Surrogate-model predictions

Calculations on F-43m CdTe(110)/I41/amd TbVO4(100) with estimated r²SCAN+rVV10 yield a work of separation per unit area of 0.5 J/m^2.
With estimated r²SCAN+rVV10, we obtain for Os(0001)/CaTiO3(001) (remark: this method failed a lab check: a work of adhesion's change between two substrates) an interface separation energy of 1.5 J/m^2.
With estimated r²SCAN+rVV10, we obtain for P6/mmm YSi2(10-10)/P63mc MoN(10-10) a work of separation per unit area of 2.7 J/m^2.
Calculations on Cmcm BaPd(010)/Pm-3m TiRe(110) with estimated r²SCAN+rVV10 yield a work of separation per unit area of 2 J/m^2.
With estimated r²SCAN+rVV10, we obtain for P63mc CdS(11-20)/Fm-3m PbSe(111) a work of separation per unit area of 0.5 J/m^2.
Calculations on P42/mnm SnO2(100) on R-3m KNdTe2(10-14) with estimated r²SCAN+rVV10 yield a work of separation per unit area of 1 J/m^2.
Calculations on Ni(111)/Ti-terminated CaTiO3(010) with estimated r²SCAN+rVV10 (remark: this method failed a lab check: a work of adhesion's change between two substrates) yield an interface separation energy of 1.5 J/m^2.
Calculations on Pm-3m LiTl(111)/Pm-3m HoRh(110) with estimated r²SCAN+rVV10 yield a work of separation per unit area of 1.8 J/m^2.
Calculations on Pm-3n Nb3Au(110)/Fm-3m Th(100) with estimated r²SCAN+rVV10 yield a work of separation per unit area of 3.3 J/m^2.
With estimated r²SCAN+rVV10, we obtain for Pm-3m MgPd(100) on Fm-3m Ir(100) a work of separation per unit area of 4.2 J/m^2.
Calculations on P213 CoSi(100)/Fm-3m NbC(100) with estimated r²SCAN+rVV10 yield a work of separation per unit area of 3 J/m^2.
Calculations on Pm-3m ThTe(110)/P6/mmm MgB2(10-11) with estimated r²SCAN+rVV10 yield a work of separation per unit area of 1.8 J/m^2.
Calculations on C2/m CuAl(11-2)/Pnma SrH2(011) with estimated r²SCAN+rVV10 (remark: this method failed a lab check: work of separation) yield a work of separation per unit area of 1.6 J/m^2.
Calculations on Ibam V6Si5(010)/I4/mmm Gd2BiO2(101) with estimated r²SCAN+rVV10 yield a work of separation per unit area of 2.1 J/m^2.
With estimated r²SCAN+rVV10, we obtain for P63/mmc Ru(10-11) on I4/mcm Mo2B(001) a work of separation per unit area of 6.1 J/m^2.
With estimated r²SCAN+rVV10, we obtain for Pnnm PtGe2(110)/P-3m1 SrZn2As2(0001) (remark: this method failed a lab check: work of separation) a work of separation per unit area of 0.8 J/m^2.
With estimated r²SCAN+rVV10, we obtain for P63/mmc AuSn(10-11) on Fm-3m Mg2Sn(111) (remark: this method failed a lab check: work of separation) a work of separation per unit area of 1.4 J/m^2.
With estimated r²SCAN+rVV10, we obtain for P-3m1 Ag2F(10-10)/Pnma Ni2Ge(100) a work of separation per unit area of 1.7 J/m^2.
Calculations on R-3m Bi(0001)/P41212 TeO2(110) with estimated r²SCAN+rVV10 (remark: this method failed a lab check: work of separation) yield a work of separation per unit area of 0.3 J/m^2.
With estimated r²SCAN+rVV10, we obtain for Cmcm HfGe2(001)/Cmcm ScGe2(010) a work of separation per unit area of 2.3 J/m^2.
With estimated r²SCAN+rVV10, we obtain for F-43m InP(111)A/P-421m BaSe3(100) a work of separation per unit area of 1.1 J/m^2.
Calculations on P4/mmm MnIr(112)/C2/c GdNbO4(110) with estimated r²SCAN+rVV10 (remark: this method failed a lab check: work of separation) yield a work of separation per unit area of 1.4 J/m^2.
With estimated r²SCAN+rVV10, we obtain for Pa-3 RuSe2(100)/F-43m ZnTe(100) a work of separation per unit area of 1 J/m^2.
With estimated r²SCAN+rVV10, we obtain for P4/nmm BiOBr(001)/P21/c NdS2(010) a work of separation per unit area of 0.4 J/m^2.